Surrogate-model predictions for known or invented materials

YN(011) slab (Amm2, #38) by ML-r2SCAN meta-GGA → ionization potential (IP) 3.2 eV
ReCO4N3H6(11-1) slab (P-1, #2) by ML-r2SCAN meta-GGA → ionization potential (IP) 7.1 eV
LiMgAs (F-43m), (110) surface by ML-r2SCAN meta-GGA → ionization potential (IP) 4.7 eV
GeVO4(OH) (P-1, #2), (010) face by ML-r2SCAN+U+rVV10 → ionization potential (IP) 8.0 eV
LaYS2F2(01-12) slab (R-3m, #166) by ML-r2SCAN+rVV10 → ionization potential (IP) 6.1 eV
Na6O(PO4)Cl(110) slab (F-43m, #216) by ML-r2SCAN+rVV10 → ionization potential (IP) 3.8 eV
B8Al7SiO24(02-3) slab (P-1, #2) by ML-r2SCAN meta-GGA → ionization potential (IP) 4.5 eV
As2S3 (P21/m), (001) surface by ML-r2SCAN+D4 → ionization potential (IP) 5.7 eV